Estimated by a model fitted to DFT

formula	theory	remark	work of separation [J/m^2]
CaO(100)/Na2PtO2(010)	surrogate r2SCAN+rVV10	-	0.64
Ca2Ge(100)/SiC(110) [F-43m]	surrogate r2SCAN+rVV10	-	1.56
R-3m LiPb(11-20) on Pnma PtGe(001)	surrogate r2SCAN+rVV10	-	1.45
LaPb3(111)/LaOF(101)	surrogate r2SCAN+rVV10	this method failed a lab check: work of separation	0.76